## Na8PbO6 (R-3)
ML-DFT (r2SCAN) results
m_h*: 12 m_e

## ML MoSSe (Se side down) in contact with PdTe2
ML-r2SCAN+rVV10 with HSE06 band edges results
remark: this method failed a lab check
n-type Schottky barrier: 1.1 eV

## V2AlC (0001)/MgSb2O6 (001) interface
ML-r2SCAN+rVV10 with HSE06 band edges results
remark: this method failed a lab check
n-type Schottky barrier: 0.1 eV

## TaNi2Te2 (Pnma)
ML-r2SCAN+rVV10 results
incompressibility: 49 GPa

## Ir3Sc on an a-HfO2 substrate
ML-DFT (r2SCAN) results
remark: a learned potential made the glass
W_sep (unrelaxed): 3.4 J/m²

## LaGa2BO6 (C2/c)
ML-DFT (r2SCAN) results
m_h*: 3 m_e

## Ta4Ni5Al (P2/m), (001) surface
an ML model of the study of adsorption in HSE06 (starting from r2SCAN's structures) results
HSE06-calculated hydrogen adsorption energy ΔE_H: -0.7 eV

## amorphous Bi0.58Ta0.42Ox
ML-r2SCAN+rVV10 results
remark: a learned potential made the glass
modulus of elasticity: 63 GPa

## Hf2VRh4(010) slab (Pmn21)
ML-DFT (r2SCAN) results
work function: 4.2 eV

## Zr10Sb7 (P-31m)
ML-DFT (PBEsol) results
bulk resistivity at room temperature: 94 uOhm cm

## orthorhombic inverse perovskite Sr3SiO, neutral strontium vacancy (VSr), Sr-rich
ML-DFT (r2SCAN) results
E_form: 1.9 eV

## PtSi3 on an a-SiO2 substrate
ML-DFT (r2SCAN) results
remark: a learned potential made the glass; this method failed a lab check
effective gate work function φ_m,eff: 4.2 eV